Compound, Space group, Functional, Remark, Result
trigonal Ge3STe2, P3m1, ML-r2SCAN+rVV10 and r2SCAN, -, largest clamped film e31f 4.4 C/m²
"Sc5Si3/Si(100) interface, with interfacial Ga", -, ML-r2SCAN with HSE06 band edges, this method failed a lab check, hole barrier 0.91 eV